Estimates for ideal, clean interfaces

We ran surrogate r²SCAN+rVV10 on Pm-3m ScPt3(110) on P4/nmm PrOCl(001) (remark: this method failed a lab check: work of separation) and found that its work of separation is 0.9 J/m².

When LiRhO₂ (0001)/Zr₂N₂S (0001) is calculated with surrogate r²SCAN+rVV10, the work of separation is 0.8 J/m².

We ran surrogate r²SCAN+rVV10 on Pm-3m CoGa(110) on P63/mmc Zn(0001) and found that its work of separation is 2.09 J/m².

We ran surrogate r²SCAN+rVV10 on YSb (100)/Ti₂C (100) and found that its work of separation is 2.09 J/m².

We ran surrogate r²SCAN+rVV10 on ScS (100)/LaS (100) and found that its work of separation is 0.66 J/m².

When R3m GeTe(11-20) on Fm-3m KI(100) is calculated with surrogate r²SCAN+rVV10, the work of separation is 0.24 J/m².

We ran surrogate r²SCAN+rVV10 on a Zr (0001) coating on Bi₂O₃ (1̄01) (bismite structure) (remark: this method failed a lab check: a work of adhesion's change between two substrates) and found that its work of separation is 4.05 J/m².

When CoSn (202̄1)/Cu₃Al (001) is calculated with surrogate r²SCAN+rVV10, the work of separation is 2.45 J/m².

We ran surrogate r²SCAN+rVV10 on CaMg₂N₂ (0001)/Hf₂N₂S (0001) and found that its work of separation is 2.02 J/m².

When Nb₃Au (111)/ScSi (010) is calculated with surrogate r²SCAN+rVV10, the work of separation is 2.87 J/m².

We ran surrogate r²SCAN+rVV10 on Cu (100)/Pd₂B (010) and found that its work of separation is 2.65 J/m².

When PtSe₂ (0001)/WB (112) is calculated with surrogate r²SCAN+rVV10, the work of separation is 1.15 J/m².

When Rh (110)/KCl (110) is calculated with surrogate r²SCAN+rVV10 (remark: this method failed a lab check: work of separation), the work of separation is 0.66 J/m².

We ran surrogate r²SCAN+rVV10 on Ru (0001)/CaSO₄ (100) (remark: this method failed a lab check: work of separation) and found that its work of separation is 0.59 J/m².

We ran surrogate r²SCAN+rVV10 on ThP (100)/tetragonal GeO₂ (100) (remark: this method failed a lab check: work of separation) and found that its work of separation is 1.84 J/m².

We ran surrogate r²SCAN+rVV10 on α-W (111)/Pd (100) and found that its work of separation is 4.88 J/m².